Surrogate-model predictions

1. monoclinic gallium(III) oxide, N–Ni complex (N_i–Ni_i): estimated HSE06 Eb for N_i^{-} + Ni_i^{+} ⇌ (N_i-Ni_i)^{0} (isolated defects minus complex) 1.11 eV
2. hexagonal lanthana in P-3m1, trigonal, Zn–O complex (Zn_La–O_i): estimated HSE06 Eb for Zn_La^{-} + O_i^{2+} ⇌ (Zn_La-O_i)^{+} (isolated defects minus complex) 0.85 eV